| Crystal | Symmetry | System | Functional | Remark | Result |
|---|---|---|---|---|---|
| tetragonal TaFe3 | I4/mmm | Fe_Ta + Ta_Fe antisite pair, charge: 0 | ML-DFT-r2SCAN | - | close anti-site pair energy 0.49 eV |
| amorphous In52Ge32S16 | - | - | ML-r2SCAN+rVV10 | a learned potential made the glass | density (d) 5.88 g/cc |
| Hf2Cr5B2As5 | R-3m | (0001) surface | ML-DFT-r2SCAN | - | E_vac − EF 4.90 eV |
| tetragonal ordered Mg0.5Hg0.25Zn0.25S | I-42m | vacancy on the Mg sublattice (V_{Mg}), defect formation energy minimized over growth conditions | ML-r2SCAN with HSE06 band edges | further charges may be stable | formation energy (EF = Eg/2) 2.00 eV |
| hexagonal MgTa3Co6 | P6322 | - | ML-DFT-r2SCAN | - | free-carrier plasma frequency 1.97 eV |
| hexagonal Ba3(BO3)As | P63/mmc | substitutional Ca on the Ba site (Ca_{Ba}) | ML-r2SCAN with HSE06 band edges | further charges may be stable | (+/0) donor level above the valence band 0.01 eV |
| monoclinic K2Sc2HfS6 | C2/m | - | ML-DFT-r2SCAN | - | formation enthalpy -2.01 eV/atom |
| rhombohedral CoIr5PdPt5W4 | R3m | - | ML-DFT-r2SCAN | - | predicted band-gap energy 0.00 eV |
| melt-quenched amorphous ZrAlLaOxNy (Zr:Al:La = 45:29:26, O:N = 51:49) | - | - | ML-r2SCAN+rVV10 | a learned potential made the glass | Young's modulus E 120 GPa |
| monoclinic K2MgZn2Se4 | C2/m | - | ML-r2SCAN+rVV10 | - | hole effective mass mh* 0.93 mₑ |
| cubic ordered AlSb0.125As0.875 | F-43m | substitutional Sn on the Al site (Sn_{Al}) | an ML model of the study of a defect (r2SCAN, against HSE06's band edges) | further charges may be stable | defect formation energy at mid-gap under the most favorable growth conditions 0.61 eV |
| hexagonal Sc3AgGeSe7 | P63 | - | ML-r2SCAN+rVV10 | - | electron effective mass m* 0.87 mₑ |
| orthorhombic Hf6BeSn2N3 | Imm2 | (101) surface plane | an ML model of the study of adsorption in HSE06 (starting from r2SCAN's structures) | - | hybrid-DFT (HSE06) adsorption energy for *O -2.75 eV |
| Sc2TiO2 | I4/mmm | Sc and Ti on each other's sites, charge: 0 | ML-DFT-r2SCAN | - | close anti-site pair energy 1.58 eV |
| Pnma Co2Si(001) on top of C2/m Ca3V2O8(201) | - | - | ML-r2SCAN+rVV10 | this method failed a lab check | work of separation 1.21 J/m2 |
| ML SnO contacted by IrO2(110) | - | - | ML-r2SCAN+rVV10 | - | unrelaxed separation energy per unit area 2.11 J/m2 |
| a-SiO2/crystalline OsW interface | - | - | ML-DFT-r2SCAN | a learned potential made the glass; this method failed a lab check | effective metal work function 4.56 eV |
| tetragonal Sc2CuMnTe4 | P-42m | - | ML-r2SCAN and r2SCAN+rVV10 | - | total (electronic + ionic) dielectric constant 12.8 |
| orthorhombic RbBa3Zn3F16 | Pmma | - | ML-DFT-r2SCAN | - | shear modulus G 23.6 GPa |
| P6/mmm ThIr5(10-10)/I41/amd Mg2NF(101) | - | - | ML-r2SCAN+rVV10 with HSE06 band edges | this method failed a lab check | n-type Schottky barrier height 1.85 eV |
| tetragonal Pd2CuAl | P4/mmm | - | ML-DFT-r2SCAN | - | predicted band-gap energy 0.00 eV |
| a-HfSiO4/crystalline Nb3W interface | - | - | ML-DFT-r2SCAN | a learned potential made the glass; this method failed a lab check | effective metal work function 4.12 eV |
| hexagonal ErAuSn | P-62m | Au_Sn + Sn_Au antisite pair, charge: 0 | ML-DFT-r2SCAN | - | close anti-site pair energy 1.27 eV |
| ML GaTe contacted by Td-MoTe2 | - | - | ML-r2SCAN+rVV10 | - | unrelaxed separation energy per unit area 0.22 J/m2 |